Estimated by a model fitted to DFT

compound	functional	remark	work of separation W_sep [J m⁻²]
ZrPtGe(001)/Pt3Ge2(101) stack	estimated r2SCAN+rVV10	-	2.69
TaIr3(111)/trigonal SiO2(10-10) stack	estimated r2SCAN+rVV10	this method failed a lab check: work of separation	3.06
ZnSiO3(100)/LiTa3O8(010) stack	estimated r2SCAN+rVV10	-	1.43
Pt(111)/Na3As(0001) stack	estimated r2SCAN+rVV10	this method failed a lab check: work of separation	1.41
I4/mcm Co2B(101) on P63mc ZnO(11-20)	estimated r2SCAN+rVV10	this method failed a lab check: work of separation	1.65
Er2O2Se(01-11)/AgGaTe2(110) stack	estimated r2SCAN+rVV10	-	0.56
Nb6C5(11-1)/Mo(100) stack	estimated r2SCAN+rVV10	-	4.25
K(110) deposited on Sr-ended SrZrO3(010)	estimated r2SCAN+rVV10	this method failed a lab check: a work of adhesion's change between two substrates	0.37
LiGa(100)/Ti(10-10) stack	estimated r2SCAN+rVV10	-	2.77
Ti3Se4(10-10)/TmNiSb(110) stack	estimated r2SCAN+rVV10	this method failed a lab check: work of separation	1.45
CuInS2(110)/NaCl(110) stack	estimated r2SCAN+rVV10	-	0.67
C2/m CoGe(110) on Cmcm ScSi(010)	estimated r2SCAN+rVV10	-	2.83
Cmc21 Cs2Se3(110) on R-3m Ba2PCl(0001)	estimated r2SCAN+rVV10	-	0.43
PdGa(100)/Pr2O2S(0001) stack	estimated r2SCAN+rVV10	this method failed a lab check: work of separation	0.97
Im-3m W(110) on Fd-3m Pd13Te3(111)	estimated r2SCAN+rVV10	-	4.3
Rh(110)/Ti3Al(0001) stack	estimated r2SCAN+rVV10	-	5.74
TiN(100)/OsP2(101) stack	estimated r2SCAN+rVV10	this method failed a lab check: work of separation	1.96
PtAl(110)/AlAsO4(01-12) stack	estimated r2SCAN+rVV10	this method failed a lab check: work of separation	1.93
TiB2(10-11)/BaMoO3(100) stack	estimated r2SCAN+rVV10	-	2.87
PdCu3(110)/RbLaO2(10-14) stack	estimated r2SCAN+rVV10	this method failed a lab check: work of separation	1.27
Pm-3m YB6(110) on P6/mmm LaGa2(10-12)	estimated r2SCAN+rVV10	-	2.43
ZrNi3(10-10)/ZrSi2(010) stack	estimated r2SCAN+rVV10	-	4.85
LiGa(110)/CsAu(110) stack	estimated r2SCAN+rVV10	this method failed a lab check: work of separation	0.83
ThRh3(111)/Zn(0001) stack	estimated r2SCAN+rVV10	-	2.75